crystal & symmetry & case & theory & remark & result \\
\hline
Pr2Ti2O7 & Fd-3m & - & ML-r2SCAN & without LO-TO splitting & highest phonon wavenumber at q = 0 (without LO–TO splitting) 753 cm⁻¹ \\
AsO$_{4}$Y & I4$_{1}$/amd, tetragonal & yttrium-site zirconium, at the chemical potential limit most favorable to the defect & ML-r2SCAN with HSE06 band edges & further charges may be stable & formation energy for E$_{F}$ in the middle of the band gap 0.02 eV \\